Surrogate-model predictions

Ti(0001) on BaF2(110) (fluorite structure) by ML-r2SCAN+rVV10 (remark: this method failed a lab check: a work of adhesion's change between two substrates) => work of separation 0.91 J/m^2
fcc Cu (111) on hexagonal PdTe (0001) by ML-r2SCAN+rVV10 => work of separation 2.33 J/m^2
rhombohedral NiS (11-20) on cubic PbF2 (111) by ML-r2SCAN+rVV10 (remark: this method failed a lab check: work of separation) => work of separation 0.54 J/m^2
orthorhombic Cr3C2 (001) on orthorhombic CaTiO3 (010) by ML-r2SCAN+rVV10 (remark: this method failed a lab check: work of separation) => work of separation 2.9 J/m^2
MAX-phase Zr2InN (0001) on body-centered cubic V (111) by ML-r2SCAN+rVV10 => work of separation 3.91 J/m^2
cubic ScS (100) on hexagonal WC (10-11) by ML-r2SCAN+rVV10 => work of separation 3 J/m^2
cubic PdCu3 (111) on trigonal MgO2H2 (0001) by ML-r2SCAN+rVV10 (remark: this method failed a lab check: work of separation) => work of separation 0.49 J/m^2
trigonal PtSe2 (0001) on cubic KBr (110) by ML-r2SCAN+rVV10 (remark: this method failed a lab check: work of separation) => work of separation 0.27 J/m^2
Pm-3m Ti3InN(110) on Fm-3m PbS(110) by ML-r2SCAN+rVV10 (remark: this method failed a lab check: work of separation) => work of separation 2.9 J/m^2
cubic HoTe (100) on cubic AgBr (100) by ML-r2SCAN+rVV10 (remark: this method failed a lab check: work of separation) => work of separation 0.8 J/m^2
hcp Er (0001) on cubic HfN (100) by ML-r2SCAN+rVV10 => work of separation 2.48 J/m^2
cubic HoTe (100) on hexagonal Mg (0001) by ML-r2SCAN+rVV10 => work of separation 0.89 J/m^2